Estimates, from a fitted model

Columns: ML-estimated elastic constant C33 [GPa]; ML-estimated Debye temperature [kelvin]; ML-estimated bulk modulus [gigapascals]; ML-estimated formation enthalpy [eV/at.]; ML-estimated average atomic volume [Å³]
LiLaSO [P4/nmm, #129] | 110, 370, 72, -2.75, 17.4
La1.5Eu0.5O3 | 190, 340, 118, -3.68, 16.8
W0.9Sn0.1S2 | 58, 250, 56, -0.78, 18.6
Nd2CrGa4Ge2 | 130, 260, 83, -0.58, 19.7
Ca3Bi6Sb | 70, 150, 42.6, -0.57, 31
CsSi2GaO6 | 100, 390, 49.8, -2.83, 15.7
YCo | 130, 290, 78, -0.17, 20
LuVS4 | 100, 250, 54, -1.37, 22
TiB1.8715P0.0985 | 450, 1100, 242, -1.06, 8.8
YGa4Pt2 | 220, 290, 132, -0.78, 17.2
Sc4Ge3O12 | 270, 580, 164, -3.03, 12.1
Y3Ge7Ir3Pd6 | 230, 290, 147, -0.76, 16.8
HoVS4 | 110, 270, 61, -1.41, 22
AlO [P6_3/mmc, #194] | 220, 670, 123, -2.83, 12.1
Eu0.3Li1.7 | 20, 220, 12.6, -0.01, 26